Estimated by a model fitted to DFT

[surrogate hybrid DFT (HSE06)] zinc blende GaAs, Y incorporated on the Ga sublattice complexed with Na incorporated on the Ga sublattice (remark: shallow levels aren't counted): (0/1-) level relative to the valence band maximum = 0.21 eV
[ML-estimated hybrid DFT (HSE06)] ordered Hf0.5Zr0.5O2 in Pc, interstitial Hf complexed with H at an interstitial site, an ordered alloy (remark: shallow levels aren't counted): (2-/3-) level relative to the valence band maximum = 5.3 eV
[ML-hybrid DFT (HSE06)] h-BN in P63/mmc, Li incorporated on the B sublattice complexed with Ca incorporated on the B sublattice (remark: shallow levels aren't counted): (1-/2-) level relative to the valence band maximum = 3.36 eV
[surrogate hybrid DFT (HSE06)] periclase (MgO), vacant O site complexed with Sb incorporated on the Mg sublattice (remark: shallow levels aren't counted): (5+/3+) level relative to the valence band maximum = 1.06 eV
[estimated hybrid DFT (HSE06)] α-Al2O3 in R-3c, Y incorporated on the Al sublattice complexed with Sn incorporated on the Al sublattice (remark: shallow levels aren't counted): (1-/2-) level relative to the valence band maximum = 8.04 eV
[ML-estimated hybrid DFT (HSE06)] zinc blende ZnS in F-43m, Sr incorporated on the Zn sublattice complexed with In incorporated on the Zn sublattice (remark: shallow levels aren't counted): (1+/0) level relative to the valence band maximum = 3.22 eV
[surrogate hybrid DFT (HSE06)] HfO2 in Pca21, Nb on Hf's site next to interstitial H (remark: shallow levels aren't counted): (3-/4-) level relative to the valence band maximum = 5.86 eV
[surrogate hybrid DFT (HSE06)] diamond cubic Si in Fd-3m, H at an interstitial site complexed with Co at an interstitial site (remark: shallow levels aren't counted): (2+/0) level relative to the valence band maximum = 0.06 eV
[ML-hybrid DFT (HSE06)] anatase TiO2, Ga incorporated on the O sublattice complexed with Be incorporated on the Ti sublattice (remark: shallow levels aren't counted): (3+/1+) level relative to the valence band maximum = 2.5 eV
[ML-hybrid DFT (HSE06)] beta-Ga2O3, F at an interstitial site complexed with a Ga-on-O antisite (remark: shallow levels aren't counted): (0/1-) level relative to the valence band maximum = 3.59 eV
[ML-predicted hybrid DFT (HSE06)] α-quartz SiO2, S incorporated on the O sublattice complexed with Ca incorporated on the Si sublattice (remark: shallow levels aren't counted): (2+/1+) level relative to the valence band maximum = 1.81 eV
[ML-hybrid DFT (HSE06)] cubic Sc2O3 in Ia-3, La on Sc's site next to Na on Sc's site (remark: shallow levels aren't counted): (1+/0) level relative to the valence band maximum = 0.7 eV